- CuCd2TlS4 in I-42m: ML-r²SCAN low-frequency dielectric constant 14
- cubic Rb2ZnF6 in Fm-3m: ML-r²SCAN low-frequency dielectric constant 5.5
- orthorhombic Ca4Pt3O9 in Pmc2_1: ML-r2SCAN0 low-frequency dielectric constant 13
- monoclinic Ba2DyTaO6 in P2_1/c: ML-r2SCAN+rVV10 low-frequency dielectric constant 34
- cubic HfVF6 in Fm-3m: ML-PBEsol+U low-frequency dielectric constant 4.5
- tetragonal Mg3Zn2Se4S in I4_1/a: ML-r²SCAN low-frequency dielectric constant 8
- monoclinic Cd2HfSiO6 in P2_1/c: ML-r²SCAN low-frequency dielectric constant 31
- orthorhombic Na8Ni2SeSO12 in C222_1: ML-r2SCAN+U and HSE06 low-frequency dielectric constant 9
- rhombohedral CaCo(CO3)2 in R-3: ML-r2SCAN+U and HSE06 low-frequency dielectric constant 8
- cubic Rb3TaSe4 in I-43m: ML-r2SCAN and r2SCAN+rVV10 low-frequency dielectric constant 7
- monoclinic LiCuCO3 in P2_1/c: ML-r²SCAN low-frequency dielectric constant 7
- orthorhombic Ti2Cd3Si4Sn3N14 in Pna2_1: ML-r²SCAN low-frequency dielectric constant 12
- spinel CdCo2O4: ML-r²SCAN low-frequency dielectric constant 11
- orthorhombic MgBr2 in Pnnm: ML-r2SCAN and r2SCAN+rVV10 low-frequency dielectric constant 7
- La4Sc2Cd3S12 in P21: ML-r²SCAN low-frequency dielectric constant 21
- trigonal Tb2O2S in P-3m1: ML-r²SCAN low-frequency dielectric constant 13
- monoclinic RbLiZnH4 in P2_1/m: ML-r²SCAN low-frequency dielectric constant 7
- orthorhombic Na3Ta2NbO9 in P222_1: ML-r²SCAN low-frequency dielectric constant 78
- CrPS in P213: ML-r2SCAN and PBEsol+U low-frequency dielectric constant 17
- orthorhombic Ba2MoO4 in Pbam: ML-HSE low-frequency dielectric constant 21
- monoclinic Ta2NbFeB2O12 in Pc: ML-r2SCAN+U, with HSE06's ε∞ low-frequency dielectric constant 26
- rhombohedral LiCdAlP2 in R-3: ML-r²SCAN low-frequency dielectric constant 14
- triclinic KAg7Cd4Si4S16 in P1: ML-r2SCAN and r2SCAN+rVV10 low-frequency dielectric constant 9
- orthorhombic ZnIn2O4 in Imma: ML-r²SCAN low-frequency dielectric constant 12